# Approximate values from a learned model for possibly hypothetical materials

When an AgSbO3/SrHfO3 heterostructure, strained to Ba0.5Pb0.5SnO3 (001) is calculated with an ML model of a dielectric-dependent hybrid+SOC (remark: this method failed a lab check), the electron barrier from AgSbO3 into SrHfO3 is 3.95 eV. When Fm-3m ScN(100) on P-4m2 Si3Ge(110) [diamond structure (100)] is calculated with ML-r2SCAN+rVV10 with HSE06 band edges, the hole barrier from ScN into Si3Ge is -0.66 eV. We ran ML-r2SCAN on orthorhombic SrTi2O5 (space group No. 62) and found that its shear modulus G is 54 GPa. When amorphous Na56Si37Ta7 oxide is calculated with ML-r2SCAN with HSE06's shift (remark: a learned potential made the glass; this method failed a lab check), the estimated band gap energy by the Tauc method is 5.26 eV.